Machine-learning estimates, not calculations

Task: estimate the ML-predicted hybrid DFT (HSE06) result for Mn on Mo's site next to Re on Mo's site in 2H-MoS2 (space group P63/mmc).
Answer: Eb (> 0 is attractive) for Mn_Mo⁻ + Re_Mo⁰ → (Mn_Mo-Re_Mo)⁻ 0.06 eV

Q: What does ML-hybrid DFT (HSE06) give for a Cl–Be defect pair (ClN–BeGa) in gallium nitride (GaN)?
A: The Eb (> 0 is attractive) for Be_Ga⁻ + Cl_N²⁺ → (Be_Ga-Cl_N)⁺ is 1.99 eV.

Task: estimate the surrogate hybrid DFT (HSE06) result for a Sr–Sn defect pair (SrSi–SnSi) in β-silicon nitride.
Answer: Eb (> 0 is attractive) for neutral defects 0.4 eV

Q: What does surrogate hybrid DFT (HSE06) give for a Ta–Al defect pair (TaY–AlY) in cubic yttrium oxide?
A: The Eb (> 0 is attractive) for neutral defects is 0.38 eV.